- Ba₃Pd₂P₄ (C2/m): ML-r2SCAN+rVV10 heat of formation -1.08 eV per atom
- CdSrSiO₄ (P3̄m1): ML-DFT-r2SCAN heat of formation -2.64 eV per atom